Estimated by a model fitted to DFT

{"compound": "SiO2(100) [P4_12_12] covered by K2Te(110)", "method": "surrogate r2SCAN+rVV10", "interfacial work of separation [J m⁻²]": 1.45}
{"compound": "P-3m1 Ag2F(10-10) on Fm-3m Al(111)", "method": "surrogate r2SCAN+rVV10", "interfacial work of separation [J m⁻²]": 2.27}
{"compound": "Cu3NbSe4(110) covered by SnTe(110)", "method": "surrogate r2SCAN+rVV10", "interfacial work of separation [J m⁻²]": 0.61}
{"compound": "TaB2(10-11) covered by LaRh(010)", "method": "surrogate r2SCAN+rVV10", "interfacial work of separation [J m⁻²]": 2.43}
{"compound": "P41212 Ti5Si4(001) on P63/mmc Co(0001)", "method": "surrogate r2SCAN+rVV10", "interfacial work of separation [J m⁻²]": 3.77}
{"compound": "CuInS2(110) covered by YMg(100)", "method": "surrogate r2SCAN+rVV10", "remark": "this method failed a lab check: work of separation", "interfacial work of separation [J m⁻²]": 2.7}
{"compound": "NiFe2O4(100) [spinel (110)] covered by SrSnO3(001)", "method": "surrogate r2SCAN+rVV10", "interfacial work of separation [J m⁻²]": 3.07}
{"compound": "TaIr3(100) covered by ScPt(110)", "method": "surrogate r2SCAN+rVV10", "interfacial work of separation [J m⁻²]": 4.21}
{"compound": "Cd(10-10) covered by ScAl3(100)", "method": "surrogate r2SCAN+rVV10", "interfacial work of separation [J m⁻²]": 1.61}
{"compound": "LaCuOSe(100) covered by ScAl3(110)", "method": "surrogate r2SCAN+rVV10", "remark": "this method failed a lab check: work of separation", "interfacial work of separation [J m⁻²]": 1.65}
{"compound": "Ni2Ge(101) covered by HfRu(111)", "method": "surrogate r2SCAN+rVV10", "interfacial work of separation [J m⁻²]": 4.04}
{"compound": "BN(110) (zinc blende structure)–AgMg(110) interface", "method": "surrogate r2SCAN+rVV10", "remark": "this method failed its lab check", "interfacial work of separation [J m⁻²]": 0.99}
{"compound": "Pm-3m VIr3(111) on I4/mcm Zr2Ni(110)", "method": "surrogate r2SCAN+rVV10", "interfacial work of separation [J m⁻²]": 5.16}
{"compound": "Pt3Sn(111) on Ta-ended TaN(0001) (tungsten carbide structure)", "method": "surrogate r2SCAN+rVV10", "remark": "this method has passed no lab check, and failed one on pairs that react", "interfacial work of separation [J m⁻²]": 5.47}
{"compound": "Fm-3m SnF3(100) on Fd-3m ZnFe2O4(100)", "method": "surrogate r2SCAN+rVV10", "interfacial work of separation [J m⁻²]": 1.39}
{"compound": "cubic PbTiO3(100) covered by IrP3(100)", "method": "surrogate r2SCAN+rVV10", "interfacial work of separation [J m⁻²]": 0.92}
{"compound": "Cmcm LaRh(010) on P63/mmc Ti(10-10)", "method": "surrogate r2SCAN+rVV10", "interfacial work of separation [J m⁻²]": 2.69}
{"compound": "I41md NbAs(001) on P63/mmc AuSn(10-10)", "method": "surrogate r2SCAN+rVV10", "interfacial work of separation [J m⁻²]": 2.76}
{"compound": "WTe2(001) covered by Cr3C(001)", "method": "surrogate r2SCAN+rVV10", "interfacial work of separation [J m⁻²]": 1.84}
{"compound": "trigonal La2O3(01-11) covered by Ra(100)", "method": "surrogate r2SCAN+rVV10", "remark": "this method failed a lab check: work of separation", "interfacial work of separation [J m⁻²]": 0.49}
{"compound": "PtO2(100) covered by Sr2B2O5(001)", "method": "surrogate r2SCAN+rVV10", "interfacial work of separation [J m⁻²]": 1.2}
{"compound": "CsS(011) covered by LuVO4(100)", "method": "surrogate r2SCAN+rVV10", "interfacial work of separation [J m⁻²]": 0.36}
{"compound": "Pt(001) on Nb2C(01−11) (anti-CdI2 structure)", "method": "surrogate r2SCAN+rVV10", "remark": "this method has passed no lab check, and failed one on pairs that react", "interfacial work of separation [J m⁻²]": 4.9}
{"compound": "CuGaS2(110) covered by NdCd(110)", "method": "surrogate r2SCAN+rVV10", "remark": "this method failed a lab check: work of separation", "interfacial work of separation [J m⁻²]": 1.92}